Estimates for ideal, clean interfaces

ML-predicted r2SCAN+rVV10 run on P63/mmc Mg(0001) on I4/mcm CuAl2(211) finished: W_sep = 1.74 J m-2
ML-predicted r2SCAN+rVV10 run on Fm-3m Au(110) on R3m InSe(0001) (remark: this method failed a lab check: work of separation) finished: W_sep = 0.64 J m-2
ML-predicted r2SCAN+rVV10 run on Fm-3m Ar(111) on P-1 CaGe2O5(100) finished: W_sep = 0.16 J m-2
ML-predicted r2SCAN+rVV10 run on hexagonal Mg(10-10)/cubic CaTe(100) junction (remark: this method failed a lab check: work of separation) finished: W_sep = 0.47 J m-2
ML-predicted r2SCAN+rVV10 run on C15 LuIr2(100)/kesterite Cu2ZnSnS4(100) junction (remark: this method failed a lab check: work of separation) finished: W_sep = 3.04 J m-2
ML-predicted r2SCAN+rVV10 run on R-3m RbNdSe2(0001) on P63/mmc WS2(0001) finished: W_sep = 0.29 J m-2
ML-predicted r2SCAN+rVV10 run on cubic TbHg(100)/hexagonal Pm(0001) junction finished: W_sep = 2.35 J m-2
ML-predicted r2SCAN+rVV10 run on film of Ce(001) on NbN(001) (remark: this method has passed no lab check, and failed one on pairs that react) finished: W_sep = 2.35 J m-2